These calculated values have been blurred a little, so none is exact

monoclinic hafnia, Mg$_\text{Hf}$-Ca$_\text{Hf}$ complex
functional: approximate HSE06
remark: Ca_Hf–Mg_Hf(-4) may not be converged
E$_{b}$ (Fermi energy at the conduction band edge, > 0 is attractive): -0.74 eV